crystal & symmetry & system & functional & remark & result \\
\hline
Na2HfO3 & C2/m & - & ML-r2SCAN, quasi-harmonic to first order & - & mean linear thermal expansion at 300 K by r2SCAN 15.0 10⁻⁶/K \\
BiCu₃SnS₄ & Pbca & - & ML-r2SCAN+rVV10 & - & shear modulus 26.1 GPa \\
MgRu₂Ir₃ & P4mm & - & ML-DFT-r2SCAN & - & plasma energy in r2SCAN 6.09 eV \\
Cu₃Ag & Pm3̄m & - & ML-DFT-r2SCAN & - & resistivity at 300 K 2.44 μΩ cm \\
IrMnTeO₆ & P4₂nm & - & ML-r2SCAN+U & - & bulk modulus 196 GPa \\
Er₅Ni₂In & I4/mcm & - & ML-DFT-r2SCAN & - & plasma frequency 2.24 eV \\
amorphous Te66Zr24B10 oxide & - & - & ML-r2SCAN+rVV10 & a learned potential made the glass & formation energy -1.82 eV/atom \\
CuTe₅ & P1̄ & - & ML-DFT-HSE06 & - & estimated band gap 0.00 eV \\
Co₄Al₃Ge & Pmmm & (113) surface & ML-DFT-r2SCAN & - & work function 4.78 eV \\
junction between GaP₀.₅₆₂₅As₀.₄₃₇₅ and AlP₀.₆₈₇₅As₀.₃₁₂₅, strained to GaAs (110) & - & - & ML-HSE06 + spin-orbit coupling & this method failed a lab check & hole barrier from the first layer into the second 0.62 eV \\
LaRhO₃ & Pnma & N_{O} defect & ML-DFT-HSE06 & further charges may be stable & transition level above valence band (0/-1) 1.48 eV \\
Zr₂AgZn₁₆ & R3m & - & ML-DFT-r2SCAN & - & estimated band gap 0.00 eV \\